Learned estimates of DFT results (not calculations).

Calculations on Fe6RuGe (01-15) (R-3m, rhombohedral) with ML-RPBE yield a RPBE adsorption energy of C of 1.50 eV. Calculations on Fe3Se (114) (I4/mmm, tetragonal) with ML-r2SCAN+rVV10 yield a surface energy γ of 0.86 J/m². With ML-r²SCAN, we obtain for FrYSe2 (0001) (R-3m, rhombohedral) an ionisation energy of 1.81 eV. Calculations on silver bismuth selenide (AgBiSe2) (I4/mmm, tetragonal) with ML-r2SCAN+rVV10 yield an enthalpy of formation of -0.27 eV per atom. With ML-r²SCAN, we obtain for neutral v_Al in Sr2Al2O5 (Pbam, orthorhombic) (Al-rich) a formation energy E_f of 10.75 eV. With ML-GW (G0W0 from r2SCAN), we obtain for Ba6Sb2PN (P2_1/c, monoclinic) an estimated electronic band gap of 1.59 eV. Calculations on neutral v_N in LiTi7N8 (Pmmm, orthorhombic) (N-rich) with ML-r²SCAN yield a formation energy E_f of 2.85 eV. Calculations on a Nb3Pb/O-terminated diamond(100) Schottky junction with ML-r²SCAN yield an interfacial energy γ of -3.93 J/m². With ML-HSE06+SOC, we obtain for a Mg0.3125Cd0.6875Se/MgSe heterostructure (substrate: InP(001)) (remark: this method failed a lab check) an electron barrier from the first layer into the second layer of 0.95 eV. With ML-r2SCAN+rVV10 with HSE06 band edges, we obtain for the Sr3V2O8(0001) (R-3m)/Si3Ge(110) (P-4m2) [diamond structure (100)] heterointerface a hole barrier from the film into the substrate of -3.95 eV. Calculations on a-B0.4Al0.35Y0.25O1.5 with ML-r2SCAN+rVV10 (remark: a learned potential made the glass) yield a dens. of 3.41 g/cm3. With ML-r²SCAN, we obtain for a Pd5In3/SiGe(110) Schottky junction an interfacial energy γ of 0.43 J/m². Calculations on In2S3(001) (I4_1/amd) with a TaB2(0001) (P6/mmm) overlayer with ML-r2SCAN+rVV10 with HSE06 band edges (remark: this method failed a lab check) yield a φBn of 0.03 eV. Calculations on monolayer MoSi2N4 on Re(0001) with ML-r2SCAN+rVV10 yield an unrelaxed interfacial cleavage energy of 0.48 J/m². Calculations on a-Y0.41Si0.29Al0.22Ta0.08O1.725 with ML-HSE06 (remark: a learned potential made the glass) yield an estimated gap with tail states of 5.44 eV. With ML-r2SCAN+rVV10, we obtain for the interface between Pd(111) and RuB2(110) (remark: this method failed a lab check) an interface separation energy of 4.13 J/m². With ML-r²SCAN, we obtain for a-ZrO2 with an AuGa overlayer (remark: a learned potential made the glass; this method failed a lab check) a Φm,eff of 4.08 eV. With an ML model of a dielectric-dependent hybrid+SOC, we obtain for PbHf0.75Sn0.25O3/BaSnO3 on PbHf0.75Sn0.25O3(001) (remark: this method failed a lab check) a hole barrier from the first layer into the second layer of 1.19 eV. With ML-r2SCAN and r2SCAN+rVV10, we obtain for Ag2In2Se3Te (C2) a static dielectric constant κ of 11.5. Calculations on neutral v_Cu in La8RuCu2 (C2/m, monoclinic) (Cu-rich) with ML-r²SCAN yield a formation energy E_f of 0.59 eV. Calculations on W6Pd7 (R-3m, rhombohedral) with ML-r²SCAN yield a shear modulus of elasticity of 111 GPa. Calculations on Cs2CuNbS4 (Imm2) with ML-r2SCAN and r2SCAN+rVV10 yield a static dielectric constant κ of 6.35. Calculations on migration of the lithium vacancy in lithium orthoantimonate (Li3SbO4) (I-43m, cubic) (ion charge: 1, path: the easiest) with ML-r2SCAN on a learned potential's paths yield a migration barrier of 0.45 eV. Calculations on a-ScSiOxNy (Sc:Si = 57:43, O:N = 94:6) with ML-r²SCAN (remark: a learned potential made the glass) yield an estimated gap with tail states of 3.75 eV.